Predictions of a model fitted to DFT for real and hypothetical materials

With ML-r2SCAN, we obtain for Fe84B8Cu8 metallic glass (remark: a learned potential made the glass) a formation energy of 0.12 eV/atom.